Surrogate-model predictions

ML-DFT-HSE06 run on C [Fd-3m], Si on C's site next to interstitial N finished: binding energy for Si_C⁰ + N_i⁰ -> (Si_C-N_i)⁰ (isolated defects minus complex) = 0.29 eV
surrogate DFT-r2SCAN run on 4H-SiC, vacancy-assisted diffusion of substitutional S on C sites, 2- charge state finished: migration barrier = 3.83 eV
estimated DFT-HSE06 run on monoclinic HfO2 [P21/c, No. 14], complex of a substitutional Mg impurity at the Hf site and a substitutional As impurity at the O site (MgHf–AsO) finished: binding energy for As_O⁺³ + Mg_Hf⁻² -> (As_O-Mg_Hf)⁺¹ (isolated defects minus complex) = 3.1 eV
estimated DFT-r2SCAN run on hexagonal La2O3, interstitial Zr diffusion, neutral charge state finished: migration barrier = 1.14 eV
ML-estimated DFT-HSE06 run on rock salt MgO, complex of a substitutional Zn impurity at the Mg site and a substitutional As impurity at the O site (ZnMg–AsO) (remark: shallow levels aren't counted) finished: ε(+2/+1) − E_v = 1.34 eV
estimated DFT-HSE06 run on monoclinic ZrO2 [P21/c], Al on Zr's site next to a vacancy of Zr (remark: shallow levels aren't counted) finished: ε(-1/-3) − E_v = 2.06 eV
ML-estimated DFT-HSE06 run on α-Al2O3 [R-3c], Sn on Al's site next to interstitial H finished: binding energy for n-type limit, E_F = E_c (isolated defects minus complex) = 0.3 eV
estimated DFT-HSE06 run on beta-Si3N4 [P63/m, No. 176], complex of a substitutional Na impurity at the Si site and a substitutional Al impurity at the Si site (NaSi–AlSi) (remark: shallow levels aren't counted) finished: ε(-1/-2) − E_v = 1.62 eV
estimated DFT-r2SCAN run on rock salt TiC, vacancy-assisted diffusion of substitutional Nb on Ti sites finished: migration barrier = 5.33 eV
ML-estimated DFT-HSE06 run on wurtzite AlN [P63mc, No. 186], complex of a substitutional Si impurity at the N site and a substitutional P impurity at the Al site (SiN–PAl) finished: binding energy for neutral pair from neutral constituents (isolated defects minus complex) = 3.37 eV
ML-predicted DFT-HSE06 run on Sc2O3 [Ia-3], Mn migration by the vacancy mechanism, bixbyite, on Sc's site, paired with a vacancy of Sc, charge -3 finished: migration barrier = 2.34 eV
ML-DFT-HSE06 run on wurtzite GaN [P63mc, No. 186], complex of interstitial O and a Ga interstitial (O_i–Ga_i) finished: binding energy for Ga_i⁺¹ + O_i⁰ -> (Ga_i-O_i)⁺¹ (isolated defects minus complex) = 2.7 eV
ML-DFT-HSE06 run on molybdenite (MoS2) [P63/mmc, No. 194], complex of a substitutional F impurity at the S site and a substitutional As impurity at the S site (FS–AsS) (remark: shallow levels aren't counted) finished: E_c − ε(0/-1) = 0.44 eV
ML-estimated DFT-HSE06 run on tetragonal SrTiO3 [I4/mcm, No. 140], complex of a substitutional Nb impurity at the Sr site and a substitutional Hf impurity at the Sr site (NbSr–HfSr) (remark: shallow levels aren't counted) finished: ε(+5/+4) − E_v = 2.33 eV
ML-DFT-HSE06 run on rhombohedral YOF, interstitial Sr diffusion, 2+ charge state finished: migration barrier = 2.03 eV
ML-estimated DFT-HSE06 run on cuprite (Cu2O), complex of a substitutional Cl impurity at the O site and a substitutional C impurity at the Cu site (ClO–CCu) (remark: shallow levels aren't counted) finished: ε(+1/0) − E_v = 0.59 eV
surrogate DFT-HSE06 run on beta-Ga2O3, complex of a substitutional C impurity at the O site and a substitutional C impurity at the Ga site (CO–CGa) (remark: shallow levels aren't counted) finished: ε(+5/+3) − E_v = 1.77 eV
estimated DFT-r2SCAN run on zinc blende BAs, interstitial Be diffusion, 2+ charge state finished: migration barrier = 1.05 eV
ML-predicted DFT-HSE06 run on rhombohedral LaAlO3, complex of a substitutional N impurity at the O site and a substitutional Ge impurity at the Al site (NO–GeAl) finished: binding energy for Ge_Al⁺¹ + N_O⁰ -> (Ge_Al-N_O)⁺¹ (isolated defects minus complex) = 0.24 eV
ML-DFT-HSE06 run on diamond-cubic Ge [Fd-3m], Cr on Ge's site next to interstitial Fe finished: binding energy for E_F = E_v + E_g/2 (isolated defects minus complex) = 0.36 eV
surrogate DFT-HSE06 run on low quartz (SiO2), complex of interstitial Na and interstitial K (Na_i–K_i) (remark: shallow levels aren't counted) finished: ε(+2/0) − E_v = 5.13 eV
ML-predicted DFT-r2SCAN run on bixbyite Y2O3, interstitial P diffusion, 5+ charge state finished: migration barrier = 2.75 eV
surrogate DFT-r2SCAN run on wurtzite ZnO, interstitial S diffusion, 2- charge state finished: migration barrier = 1.07 eV
ML-DFT-HSE06 run on Si2N2O [Cmc21, No. 36], complex of a substitutional Mo impurity at the Si site and a substitutional Cu impurity at the Si site (MoSi–CuSi) finished: binding energy for Cu_Si⁻³ + Mo_Si⁻¹ -> (Cu_Si-Mo_Si)⁻⁴ (isolated defects minus complex) = -1.22 eV